To the reader: each result here is what a machine-learned model estimates the named functional would give, not a calculation or measurement. Some random noise has been added.

The segregation energy (negative when the best interface site is more stable than a site inside the semiconductor) obtained with surrogate r2SCAN for interstitial Nb at the plane of contact between ScPt3 and Si(001) (remark: an idealized interface) is -2.5 eV.
The surrogate r2SCAN bulk-to-interface transfer energy (dopant energy at the best interface site minus that in the semiconductor) for the Ru_i defect at the buried interface of Sb-covered Si(111) (remark: an idealized interface) is about -1.0 eV.
Surrogate r2SCAN predicts the bulk-to-interface transfer energy (dopant energy at the best interface site minus that in the semiconductor) for Te substituting for Si at the boundary between Si(111) and a film of K (remark: an idealized interface) to be -2.4 eV.
With the surrogate r2SCAN functional, the solute segregation energy (energy with the dopant at its preferred interface site less that with it in the semiconductor) for an interstitial Cr atom sitting between the VN film and the Si(001) surface (remark: an idealized interface) works out to about -2.0 eV.
With surrogate r2SCAN, the segregation energy per atom (most stable interface position minus a position inside the semiconductor) for the Co interstitial in the interfacial region of amorphous PrYO3/Ge(001) (remark: an idealized interface; a learned potential made the glass) is -0.2 eV.
In the surrogate r2SCAN description of one Pd atom in an interstitial position placed at the Al-on-Si(001) interface (remark: an idealized interface), the segregation energy per dopant atom is -2.46 eV.
For reference, the surrogate r2SCAN bulk-to-interface segregation energy for F at an interstitial site at the interface of Si(111) with an overlayer of Hf3Si2 (remark: an idealized interface) is -1.0 eV.
The segregation energy (best interface site versus semiconductor bulk, negative values favour pile-up) obtained with surrogate r2SCAN for B substituting for Si at the buried interface of Tm (hcp)-covered SiGe(001) (remark: an idealized interface) is -0.86 eV.
Density functional theory with surrogate r2SCAN puts the segregation energy per atom (most stable interface position minus a position inside the semiconductor) for Sb at a site normally held by Si at the V3Si (A15)/SiGe(110) interface (remark: an idealized interface) at -1.2 eV.
With exchange and correlation described by surrogate r2SCAN, the bulk-to-interface segregation energy for Te on a host lattice site at the interface that Ge(001) forms with PdCu (remark: an idealized interface) is -2.2 eV.
Modelling one vanadium atom in an interstitial position at an interface site in the Ni2Ge (Co2Si type)/Si(110) stack (remark: an idealized interface) with surrogate r2SCAN, one finds that the segregation energy (minimum dopant energy over interface sites minus its energy within the semiconductor) is -2.6 eV.
